Surrogate-model predictions for real and hypothetical materials

With ML-r²SCAN+rVV10, we obtain for a-Ge23As24Se53 (remark: a learned potential made the glass) a mean coordination of 2.7.
With ML-r²SCAN+rVV10, we obtain for a-As20Si6S52Se22 (remark: a learned potential made the glass) a mean coordination of 2.3.